# Properties predicted by machine learning (not simulated directly)

ML-r2SCAN run on orthorhombic radium tantalum oxide (RaTa2O6) in Pbam, #55 finished: electronic permittivity by r2SCAN = 4.52
ML-r2SCAN0 run on orthorhombic ZnSiO3 in Pbcn, #60 finished: electronic permittivity = 2.73
ML-r2SCAN run on monoclinic cesium lead sulfide (Cs2PbS2) in P2_1/c, #14 finished: electronic permittivity by r2SCAN = 4.26
ML-r2SCAN run on tetragonal UZn9GaSe8Cl8 in P4_2/nmc, #137 finished: electronic permittivity by r2SCAN = 4.60
ML-HSE06 run on orthorhombic TiOBr in Pmmn, #59 finished: electronic permittivity = 4.11
ML-r2SCAN run on tetragonal calcium silver sulfide (CaAg2S2) in I4_1/amd, #141 finished: electronic permittivity = 6.20
ML-HSE06 run on monoclinic lead lutetium niobium oxide (Pb2LuNbO6) in P2_1/c, #14 finished: electronic permittivity = 5.62
ML-r2SCAN+U and HSE06 run on monoclinic Li3Mn3As4P2O21 in P2_1, #4 finished: electronic permittivity = 3.31
ML-r2SCAN run on hexagonal Rb2TeO3 in P-62m, #189 finished: electronic permittivity = 2.70
ML-PBE0 run on trigonal Ba3Si6O6(HfN2)3N4 in P3, #143 finished: electronic permittivity = 3.93
ML-r2SCAN run on tetragonal sodium magnesium chloride (Na6MgCl8) in I4/mmm, #139 finished: electronic permittivity by r2SCAN = 2.39
ML-HSE06 run on Ba4TiSnSe6S2 in Immm finished: electronic permittivity = 7.08
ML-HSE06 run on Ca3Zr2Mn3O10 in P21 finished: electronic permittivity = 3.94
ML-r2SCAN run on tetragonal bismuth scandium telluride (BiSc2Te4) in P4/nnc, #126 finished: electronic permittivity by r2SCAN = 13.1
ML-HSE06 run on monoclinic rubidium beryllium phosphide (RbBeP) in C2/m, #12 finished: electronic permittivity = 4.86
ML-HSEsol run on triclinic Cr4Pb5GeO18 in P-1, #2 finished: electronic permittivity = 6.19